Properties predicted by machine learning (not calculations)

When CdCuO₂ [#115] is calculated with ML-DFT-r2SCAN, the bulk modulus is 128 GPa.

We ran ML-DFT-r2SCAN on Zr₁₉C₁₆As₄(20-1) [#12] and found that its work function is 4.25 eV.

We ran ML-r2SCAN+rVV10 with HSE06 band edges on orthorhombic LiB₃O₅(100) with a trigonal SiTe₂(01-11) overlayer, lattice match 2 (remark: this method failed a lab check) and found that its electron barrier is 3.69 eV.

We ran ML-r2SCANh on Sr₂ScGaSe₅ [#31] and found that its electronic permittivity is 5.97.

When the (11-20) surface of NaMnF3 [R3c] is calculated with ML-r2SCAN+U, the ionization potential is 5.97 eV.

We ran ML-DFT-r2SCAN on Ta₁₅.₃W₅.₈Te₄.₆Ti₃.₂O₇₁.₁ glass (remark: a learned potential made the glass) and found that its static dielectric constant is 18.6.

We ran ML-r2SCAN+rVV10 on K₂Cu₂UTe₄ [#12] and found that its shear modulus is 16.0 GPa.

We ran ML-r2SCAN, quasi-harmonic to first order on YbGa₅Pd₂ [#111] and found that its mean linear thermal expansion at 300 K by r2SCAN is 15.5 10⁻⁶/K.